Estimated by a model fitted to DFT

formula, system, theory, E_B (neutral) [eV]
wurtzite BeO, single Li interstitial as a nearest neighbour of a single K interstitial, estimated HSE06, 2.91